Approximate values from a learned model for materials that may not exist (not calculations).

- platinum containing dissolved bismuth at 400 kelvin: ML-r²SCAN free energy of grain boundary segregation -0.76 eV
- AlFrH4 (#141): ML-r²SCAN high-frequency relative permittivity 2.70